Surrogate-model predictions

With ML-r2SCAN+rVV10, we obtain for a C2/m Ni<sub>3</sub>Sn<sub>4</sub>(100)/P6<sub>3</sub>/mcm Sc<sub>5</sub>Si<sub>3</sub>(0001) stack an interface separation energy of 3.45 J m⁻².
Calculations on an I4/mmm Sr<sub>3</sub>Ti<sub>2</sub>O<sub>7</sub>(001)/Pm-3m PbTiO<sub>3</sub>(110) stack with ML-r2SCAN+rVV10 yield an interface separation energy of 1.01 J m⁻².
With ML-r2SCAN+rVV10, we obtain for P6/mmm MgB2(10-11) on I-4 Zr3Te(110) an interface separation energy of 3.61 J m⁻².
With ML-r2SCAN+rVV10, we obtain for a Pm-3m SrZrO<sub>3</sub>(100)/I4/mmm SnF<sub>4</sub>(001) stack an interface separation energy of 0.63 J m⁻².